Estimates, from a fitted model

Columns: ML-estimated band gap [eV]; ML-estimated highest phonon frequency [cm⁻¹]
Cs$_{3.88}$Li$_{3}$K$_{0.12}$Bi$_{9}$S$_{17}$ 1.1 336
PrSeCl 2.3 234
K$_{4}$Cd$_{0.04}$Cu$_{3.96}$Cl$_{10}$O 2.1 504
Li$_{5}$Re$_{0.96}$Os$_{0.04}$N$_{4}$ 2.6 913
La$_{2}$Hf$_{1.3}$Zr$_{0.7}$O$_{7}$ 4.8 773
Tl$_{2}$MgSn$_{1.8}$Ge$_{1.2}$S$_{8}$ (Fd$\bar{3}$m) 2.1 430
LuBr3 5.3 209
Sm2MnNi0.9Co0.1O6 1.5 640